Machine-learning estimates, not calculations

P63/mmc Pt2B(10-10) on C2/m CuAl(001)
functional: ML-r2SCAN+rVV10
work of separation: 3.22 J m⁻²

BiOBr (001) grown on CaCN2 (01-12)
functional: ML-r2SCAN+rVV10
work of separation: 0.28 J m⁻²

PdSe (100) grown on NaYS2 (0001)
functional: ML-r2SCAN+rVV10
work of separation: 0.48 J m⁻²

N-terminated Ta2N (−12−11) (ε-Fe2N structure) with a TiAl (101) overlayer
functional: ML-r2SCAN+rVV10
remark: this method has passed no lab check, and failed one on pairs that react
work of separation: 3.89 J m⁻²

Ir (111) grown on CaTiO3 (010)
functional: ML-r2SCAN+rVV10
remark: this method failed a lab check: work of separation
work of separation: 1.54 J m⁻²

LaCd (100) grown on La4Ti3O12 (10-14)
functional: ML-r2SCAN+rVV10
remark: this method failed a lab check: work of separation
work of separation: 1.71 J m⁻²

TmIn3 (110) grown on K2SiF6 (110)
functional: ML-r2SCAN+rVV10
remark: this method failed a lab check: work of separation
work of separation: 0.5 J m⁻²

CoF2 (100) grown on BP (100)
functional: ML-r2SCAN+rVV10
work of separation: 1.85 J m⁻²

Ta (100) grown on triclinic HfZrO4 (110) [baddeleyite (110)]
functional: ML-r2SCAN+rVV10
remark: this method failed a lab check: work of separation
work of separation: 2.22 J m⁻²

P63/mmc Re(10-10) on P63mc BeO(0001)A
functional: ML-r2SCAN+rVV10
remark: this method failed a lab check: work of separation
work of separation: 2.61 J m⁻²

TaB2 (10-11) grown on TlSbTe2 (10-14)
functional: ML-r2SCAN+rVV10
remark: this method failed a lab check: work of separation
work of separation: 1.24 J m⁻²

Ti2N (111) grown on YSi (010)
functional: ML-r2SCAN+rVV10
work of separation: 2.13 J m⁻²

Pd3Sn (111) grown on Pb (110)
functional: ML-r2SCAN+rVV10
work of separation: 1.95 J m⁻²

NiGe (111) (MnP structure) with a Sc (0001) overlayer
functional: ML-r2SCAN+rVV10
remark: this method has passed no lab check, and failed one on pairs that react
work of separation: 3.48 J m⁻²

P6/mmm LaZn5(0001) on Pm-3m TmIn3(100)
functional: ML-r2SCAN+rVV10
work of separation: 2.13 J m⁻²

P21/c La2SiO5(100) on Pna21 ZnSiN2(010)
functional: ML-r2SCAN+rVV10
work of separation: 1.57 J m⁻²

P4/mcc TaTe4(100) on P42/mnm ZnSb2O6(100)
functional: ML-r2SCAN+rVV10
remark: this method failed a lab check: work of separation
work of separation: 0.43 J m⁻²

Ti2C (110) grown on NaO (10-10)
functional: ML-r2SCAN+rVV10
remark: this method failed a lab check: work of separation
work of separation: 3.31 J m⁻²

LaRu2 (111) grown on ErMg (111)
functional: ML-r2SCAN+rVV10
work of separation: 3.04 J m⁻²

SiC (10−10) (4H structure) with a Fe (110) overlayer
functional: ML-r2SCAN+rVV10
remark: this method failed its lab check
work of separation: 3.66 J m⁻²

SrAg5 (0001) grown on AgBr (110)
functional: ML-r2SCAN+rVV10
remark: this method failed a lab check: work of separation
work of separation: 1.37 J m⁻²

ZrNi3 (0001) grown on ErMg (100)
functional: ML-r2SCAN+rVV10
work of separation: 3.26 J m⁻²

Cu2CdGeSe4 (001) grown on LaOBr (001)
functional: ML-r2SCAN+rVV10
work of separation: 0.36 J m⁻²

P-6m2 TaN(11-20) on Pnma SrCaGe(100)
functional: ML-r2SCAN+rVV10
remark: this method failed a lab check: work of separation
work of separation: 1.8 J m⁻²